# Learned estimates of DFT results

orthorhombic Fe2WC3 in Pnma, no. 62 was studied in ML-DFT (r2SCAN), where its opaque-surface solar absorptance α_sol equals 43.9 %. Within ML-DFT (r2SCAN), Ti2CrPt in P4/mmm is found to have an opaque-surface solar absorptance α_sol of 41.3 %. cubic Nd3Rh6Al2 in Im-3m, no. 229 was studied in ML-DFT (r2SCAN), where its opaque-surface solar absorptance α_sol equals 39.7 %. Within ML-DFT (r2SCAN), rhombohedral La10ZrAl2AsS9 in R-3m, no. 166 is found to have an opaque-surface solar absorptance α_sol of 54.0 %. orthorhombic Sr2Ca3Mg in Cmmm, no. 65 was studied in ML-DFT (r2SCAN), where its opaque-surface solar absorptance α_sol equals 27.9 %. Within ML-r2SCAN+rVV10, triclinic TiMn4PtSe4S8 in P-1, no. 2 is found to have an opaque-surface solar absorptance α_sol of 60.0 %. Within ML-DFT (r2SCAN), orthorhombic La12TbCd2Co2Pd6 in Amm2, no. 38 is found to have an opaque-surface solar absorptance α_sol of 40.6 %. Within ML-DFT (r2SCAN), cubic FeIrPtSi in F-43m, no. 216 is found to have an opaque-surface solar absorptance α_sol of 45.3 %. orthorhombic SrCa2Ir in Cmcm, no. 63 was studied in ML-DFT (r2SCAN), where its opaque-surface solar absorptance α_sol equals 47.5 %. Within ML-DFT (r2SCAN), Al4Fe5Co2Sb2 in P6/mmm is found to have an opaque-surface solar absorptance α_sol of 43.9 %. Sr2Pd4Cu3 in P1 was studied in ML-DFT (r2SCAN), where its opaque-surface solar absorptance α_sol equals 43.5 %. Within ML-DFT (r2SCAN), orthorhombic Ca6RhAg5 in Cmmm, no. 65 is found to have an opaque-surface solar absorptance α_sol of 29.2 %. ThFeSi in I41md was studied in ML-DFT (r2SCAN), where its opaque-surface solar absorptance α_sol equals 44.2 %. Within ML-DFT (r2SCAN), orthorhombic YTi6Mo5 in Immm, no. 71 is found to have an opaque-surface solar absorptance α_sol of 35.8 %. tetragonal BaTa3Ge in I4mm, no. 107 was studied in ML-DFT (r2SCAN), where its opaque-surface solar absorptance α_sol equals 48.4 %. Rh2CrCu in Fm-3m was studied in ML-DFT (r2SCAN), where its opaque-surface solar absorptance α_sol equals 31.5 %.